Within ML-r2SCAN+rVV10 with HSE06 band edges, CdP₂(010) on a CaS(100) substrate is found to have a valence band discontinuity ΔE_v (positive if higher in the film) of 1.42 eV.

The (1 0 0) surface plane of LaMnAlGe₂ (space group I-4m2, #119) was studied in ML-r2SCAN meta-GGA, where its surface energy σ equals 0.98 J/m².

Within ML-r2SCAN+rVV10, a La₂BiO₂(101)/Ge₂As₂Te₅(0001) junction (remark: this method failed a lab check) is found to have an ideal work of separation (W_sep) of 0.65 J/m².

YScP₁₀ (space group P2₁/m, #11) was studied in ML-r2SCAN meta-GGA, where its static dielectric constant κ equals 14.7.

Al₉VO₁₆ (space group P4/n, #85) was studied in ML-HSE06 hybrid DFT, where its predicted bandgap energy equals 2.91 eV.

Within ML-r2SCAN+rVV10 with HSE06 band edges, the single-layer MoSSe (S side down)/NbN(100) interface (remark: this method failed a lab check) is found to have an n-SBH of 0.31 eV.

Within ML-r2SCAN+rVV10, CsAgTeS₃ (space group P2₁/c, #14) is found to have a hole effective mass of 2.36 m_0.

A P atom occupying a Se lattice site in Tb₃ONSe₂ (space group C2/m, #12) (in the growth that favours it most) was studied in ML-r2SCAN with HSE06 band edges (remark: further charges may be stable), where its formation energy (E_F = E_g/2) equals 1.10 eV.

Within ML-r2SCAN+rVV10 with HSE06 band edges, a Co atom occupying a Mg lattice site in ordered Mg₀.₅Zn₀.₅Se (space group Pmn2₁, #31) (remark: further charges may be stable) is found to have a charge-state transition level (0/−) referenced to the VBM of 2.78 eV.

Within ML-r2SCAN+rVV10, P-3m1 Ni2In3(01-11) on Pa-3 CuS2(100), fit 2 (remark: this method failed a lab check) is found to have an ideal work of separation (W_sep) of 1.23 J/m².

VPa3S8 (space group I4/mmm) was studied in ML-r2SCAN meta-GGA, where its formation energy per atom equals -1.78 eV/atom.

Within ML-r2SCAN with HSE06 band edges, a film of PdGa on ZnTe(110) (remark: this method failed a lab check) is found to have an n-SBH of 1.18 eV.

Within ML-r2SCAN+D4, AgBiSCl₂ (space group Cmcm, #63) is found to have a modulus of rigidity of 16.9 GPa.

MgAlH5 (space group P21/c) was studied in ML-r2SCANh, where its formation energy per atom equals -0.15 eV/atom.

Within ML-HSE06 hybrid DFT, Yb₃Sm₆MoOs₂O₂₁ (space group C2/c, #15) (remark: 4f levels left out) is found to have a predicted bandgap energy of 1.75 eV.

Within ML-r2SCAN meta-GGA, BaVReO₇ (space group P2₁, #4) (remark: without LO-TO splitting) is found to have a maximum zone-center phonon frequency (no LO-TO splitting) of 1026 cm-1.